Output of a DFT surrogate for materials that may not exist:

crystal	symmetry	theory	single-crystal elastic constant C66 [GPa]
Gd5Mn3In25Au2	I-4	ML-r2SCAN	28.0
ordered CaMg0.25Zn0.75CuP2	I-4m2, #119	ML-r2SCAN	35.9
Hf5Te4	I4/m	ML-r2SCAN	45.7
Ca8Mg2CuAs6Pd14	P1, #1	ML-r2SCAN	33.8
NaB21H18	C2, #5	ML-r2SCAN	6.0
HfCuIrAl	I-4m2, #119	ML-r2SCAN	67.7
Cd2LaGe	P21/m, #11	ML-r2SCAN	36.3
NaMnVO4	P-1, #2	ML-r2SCAN+rVV10	28.3
DyFe2B2C	I4/mmm, #139	ML-r2SCAN	155.2
CaMg8Hg3S12	P1	ML-r2SCAN	19.2
SrZn2Ga2	I4/mmm, #139	ML-r2SCAN	31.0
Ce2Mg11B2Ir7	I4/mmm, #139	ML-r2SCAN	49.3
RuOCl2	Immm, #71	ML-r2SCAN+U+rVV10	58.1
Mn3CoBr4	P4/mmm	ML-r2SCAN	18.6
Ba3Mg4Pb4	Immm, #71	ML-r2SCAN	34.4
Ti4MnPbO6	P4/mmm, #123	ML-r2SCAN	92.4